- Pd2Bi3 (R-3c): ML-r2SCAN meta-GGA bulk elastic modulus 81 GPa